These calculated values have been blurred a little, so none is exact

At the approximate HSE06 level, substitutional Sc on the Hf sublattice next to a V_O vacancy in o-HfO2 in Pca21 shows a binding energy of the complex formed via Sc_Hf(-1) + v_O(-2) → Sc_Hf–v_O(-3) of -0.41 eV.